Machine-learning estimates, not calculations

C2/m Ni₃Sn₄(001)/P4/mmm CoPt(100) was studied in ML-r2SCAN+rVV10, where its work of separation (WoS) equals 3.36 J/m². F4̄3m GaP(110)/Fm3̄m Rb₂S(111) was studied in ML-r2SCAN+rVV10, where its work of separation (WoS) equals 0.3 J/m². Within ML-r2SCAN+rVV10, Fm-3m Ag(111) on Pm-3n Nb3Au(110) is found to have a work of separation (WoS) of 2.93 J/m². Fm-3m Co2FeAl(110) on I4/mmm Rb2HgO2(001) was studied in ML-r2SCAN+rVV10 (remark: this method failed a lab check: work of separation), where its work of separation (WoS) equals 0.33 J/m².